| Crystal | Space group | System | Method | Formation enthalpy [eV] |
|---|---|---|---|---|
| Rh5Au4Zr | C2/m | neutral Rh vacancy, Rh-rich | ML-DFT-r2SCAN | 0.75 |
| Mo2Ni3Ge | P63/mmc | neutral Ni vacancy, Ni-rich | ML-DFT-r2SCAN | 1.68 |
| BiCu<sub>6</sub>O<sub>8</sub> | Fm-3m | V<sub>O</sub><sup>0</sup> defect, O-rich | ML-DFT-r2SCAN | 2.02 |
| Co<sub>2</sub>GaGe | Fm-3m | V<sub>Co</sub><sup>0</sup> defect, Co-rich | ML-DFT-r2SCAN | -0.17 |
| Cu2CdSiTeS3 | Cm | neutral Cu vacancy, Cu-rich | ML-DFT-r2SCAN | 0.29 |
| Cu<sub>4</sub>Zn<sub>3</sub>Ga | P4/mmm | V<sub>Zn</sub><sup>0</sup> defect, Zn-rich | ML-DFT-r2SCAN | 0.54 |
| La<sub>4</sub>Mg<sub>6</sub>Sc<sub>2</sub>O<sub>15</sub> | C2 | V<sub>O</sub><sup>0</sup> defect, O-rich | ML-DFT-r2SCAN | 6.69 |
| Sr<sub>10</sub>As<sub>2</sub>Se<sub>7</sub> | Pnnm | V<sub>Se</sub><sup>0</sup> defect, Se-rich | ML-DFT-r2SCAN | 5.04 |
| RhCu<sub>2</sub>Ga<sub>2</sub> | I4/mmm | V<sub>Ga</sub><sup>0</sup> defect, Ga-rich | ML-DFT-r2SCAN | 0.82 |
| Zr<sub>3</sub>Cu | P4<sub>2</sub>/n | V<sub>Cu</sub><sup>0</sup> defect, Cu-rich | ML-DFT-r2SCAN | 1.47 |
| VMoC | C2/m | neutral C vacancy, C-rich | ML-DFT-r2SCAN | 1.58 |
| chalcopyrite CuBTe<sub>2</sub> | - | V<sub>Te</sub><sup>0</sup> defect, Te-rich | ML-DFT-r2SCAN | 2.64 |